These calculated values have been blurred a little, so none is exact

With approximate HSE06, we obtain for the +2 state of Sn atom at an interstitial site in Si2N2O (orthorhombic) a hopping barrier for long-range diffusion (along [0 0 1]) of 1.26 eV.